Read every value below as a machine-learned estimate of what the stated method would give, not as a calculation or measurement. Some random noise has been added.

Our surrogate r2SCAN meta-GGA estimate of the segregation energy (dopant energy at the best interface site minus that inside the semiconductor) for RuO$_{2}$ on Si(110) with the Mn interstitial at the interface (remark: an idealized interface) is -0.1 eV.
[surrogate r2SCAN meta-GGA] The interface segregation energy (lowest-energy interface site minus semiconductor bulk site) for an interstitial Ni atom placed at the a-HfO$_{1.22}$N$_{0.52}$-on-SiGe(001) interface (remark: an idealized interface; a learned potential made the glass) is -0.37 eV.
Within the surrogate r2SCAN meta-GGA approximation, the dopant segregation energy (positive if the dopant prefers the semiconductor interior to every interface site) for an interface between ZrGe$_{2}$ and SiGe(110) containing an interstitial Ti atom (remark: an idealized interface) takes the value -2.3 eV.
As for Al at a site normally held by Si at an interface site in the ScRh$_{3}$/Si(001) stack (remark: an idealized interface), the segregation energy per atom (most stable interface position minus a position inside the semiconductor) with surrogate r2SCAN meta-GGA comes out at -1.70 eV.
